A fitted model's guesses for materials that may not exist (not first-principles results)

Formula; Functional; Remark; Threshold voltage shift ΔVth [V]
amorphous SiO2/HfO2 interface modified by an oxide layer of 75 at.% Ti and 25 at.% V on a cation basis; ML-DFT (r2SCAN); "a learned potential made the glass; this method failed a lab check; the HfO2 is largely crystalline"; -0.172
a-SiO2/(Be,Ta)Ox/a-HfO2 (interlayer with Be:Ta = 50:50 and 10.9×10¹⁴ cations cm⁻²); ML-DFT (r2SCAN); "a learned potential made the glass; this method failed a lab check; the HfO2 is largely crystalline"; 0.017
amorphous SiO2/HfO2 with an oxide layer of 50% Ca and 50% Sm; ML-DFT (r2SCAN); "a learned potential made the glass; this method failed a lab check; the HfO2 is largely crystalline"; -0.722
stack with Ac oxide between amorphous SiO2 and amorphous HfO2; ML-DFT (r2SCAN); "a learned potential made the glass; this method failed a lab check; the HfO2 is largely crystalline"; -0.599
amorphous SiO2/HfO2 interface modified by an oxide layer of 50 at.% Cs and 50 at.% Lu on a cation basis; ML-DFT (r2SCAN); "a learned potential made the glass; this method failed a lab check; the HfO2 is largely crystalline"; -1.094
amorphous SiO2/HfO2 interface modified by an oxide layer of 50 at.% W and 50 at.% Ti on a cation basis; ML-DFT (r2SCAN); "a learned potential made the glass; this method failed a lab check; the HfO2 is largely crystalline"; -0.177
amorphous SiO2/HfO2 with an oxide layer of 75% Yb and 25% Po; ML-DFT (r2SCAN); "a learned potential made the glass; this method failed a lab check; the HfO2 is largely crystalline"; -0.600
amorphous SiO2/HfO2 interface modified by an oxide layer of 75 at.% Mg and 25 at.% Pb on a cation basis; ML-DFT (r2SCAN); "a learned potential made the glass; this method failed a lab check; the HfO2 is largely crystalline"; -0.549
a-SiO2/(Al,Zr)Ox/a-HfO2 (interlayer with Al:Zr = 50:50 and 3.6×10¹⁴ cations cm⁻²); ML-DFT (r2SCAN); "a learned potential made the glass; this method failed a lab check; the HfO2 is largely crystalline"; 0.038
amorphous SiO2/HfO2 interface modified by an oxide layer of 75 at.% In and 25 at.% B on a cation basis; ML-DFT (r2SCAN); "a learned potential made the glass; this method failed a lab check; the HfO2 is largely crystalline"; -0.133
amorphous SiO2/HfO2 interface modified by an oxide layer of 50 at.% Gd and 50 at.% Hg on a cation basis; ML-DFT (r2SCAN); "a learned potential made the glass; this method failed a lab check; the HfO2 is largely crystalline"; -0.690
amorphous SiO2/HfO2 with an oxide layer of 75% Ac and 25% P; ML-DFT (r2SCAN); "a learned potential made the glass; this method failed a lab check; the HfO2 is largely crystalline"; -0.564
amorphous SiO2/HfO2 interface modified by an oxide layer of 50 at.% In and 50 at.% Tm on a cation basis; ML-DFT (r2SCAN); "a learned potential made the glass; this method failed a lab check; the HfO2 is largely crystalline"; -0.167
amorphous SiO2/HfO2 interface modified by an oxide layer of 75 at.% Pr and 25 at.% In on a cation basis; ML-DFT (r2SCAN); "a learned potential made the glass; this method failed a lab check; the HfO2 is largely crystalline"; -0.521
amorphous SiO2/HfO2 interface modified by an oxide layer of 50 at.% Sm and 50 at.% Sr on a cation basis; ML-DFT (r2SCAN); "a learned potential made the glass; this method failed a lab check; the HfO2 is largely crystalline"; -0.892
amorphous SiO2/HfO2 interface modified by an oxide layer of 75 at.% Ra and 25 at.% Ga on a cation basis; ML-DFT (r2SCAN); "a learned potential made the glass; this method failed a lab check; the HfO2 is largely crystalline"; -0.905